Ba0.3Al0.3Zr0.25La0.15O1.475 glass by ML-r²SCAN with HSE06's shift (remark: a learned potential made the glass; this method failed a lab check) => predicted Tauc band gap 5.30 eV